Throughout this document, values are a machine-learned model's estimates of what the named functional would produce, not calculations or measurements. Some random noise has been added.

Based on surrogate r²SCAN, the minimum segregation energy (interface minus semiconductor interior, at the most favourable site) for a single zinc interstitial sitting between the Mo<sub>3</sub>Si (A15) film and the Ge (111) surface (remark: an idealized interface) is estimated at -2.49 eV.
Surrogate r²SCAN | NbPtSi on Ge (100) with aluminum substituting for Ge at the interface (remark: an idealized interface) | segregation energy (dopant energy at the best interface site minus that inside the semiconductor) | -0.3 eV
For reference, the surrogate HSE06 binding energy Eb for neutral pair from neutral constituents (> 0 is attractive) for the complex formed by the Nb interstitial and the C interstitial in zinc-blende Si0.5Ge0.5 (chemically ordered alloy) is about 2.0 eV.
For a vacancy of O next to interstitial C in rutile GeO2 (P42/mnm), the binding energy (positive if they attract) (between neutral defects) expected from surrogate HSE06 is 2.3 eV.
Checked the surrogate r2SCAN+rVV10 relaxed work of adhesion for CuZn (110) deposited over chromium impurities at 3.2e14 cm⁻² on A-type sesquioxide-type La<sub>2</sub>O<sub>3</sub> (0001) (remark: this method failed a lab check: a work of adhesion's change between two substrates) and got 1.49 J/m2.
Estimated binding energy (neutral defects, isolated defects minus complex) for a pair made of interstitial C and a missing Y atom in cubic yttrium oxide (surrogate HSE06): 7.1 eV.
At the surrogate HSE06 level, the trapping energy (energy released when the neutral cluster binds one more neutral interstitial) for the defect in α-Ge made by adding an interstitial silver atom to a vacancy decorated with one N on adjacent substitutional sites is 3.8 eV.
The association energy (neutral pair from neutral constituents, > 0 is attractive) for a Ru_Ge-Ag_Si pair in zinc-blende Si0.5Ge0.5 (No. 216, modeled as an ordered alloy), according to surrogate HSE06, is 0.3 eV.
If you need the relaxed interfacial work of separation for a layer of Ni (111) on a substrate of ZrO<sub>2</sub> (001) (tetragonal zirconia type) with hydrogen at a coverage of 0.40 ML sandwiched between them (remark: this method failed a lab check: a work of adhesion's change between two substrates), surrogate r2SCAN+rVV10 gives 1.04 J/m2.
Next is a vacancy of O next to Cr on Cu's site in Cu2O (Pn-3m), where surrogate HSE06 puts the binding energy (energy released on pairing) for neutral defects at about 0.2 eV.
For a system consisting of a single hydrogen interstitial at the plane of contact between ErBi and Si (110) (remark: an idealized interface), the surrogate r²SCAN segregation energy (negative when the best interface site is more stable than a site inside the semiconductor) is about -1.5 eV.
